Estimates, from a fitted model

For each compound: ML-estimated thermal conductivity k [W/(m K)]; ML-estimated formation enthalpy [eV/atom]; ML-estimated melting point T_m [K]
manganese silicon phosphide 12 -0.40 1370
FeTiSb 12 -0.45 1583
Au2Ni 100 0.03 1302
Ba2YbBi2 0.9 -1.09 1478
SnAsPd 13 -0.39 969
B0.21Bi1.79O3 1.0 -1.42 1162
KCdBi 1.3 -0.36 796
BiSmS3 0.69 -1.32 1411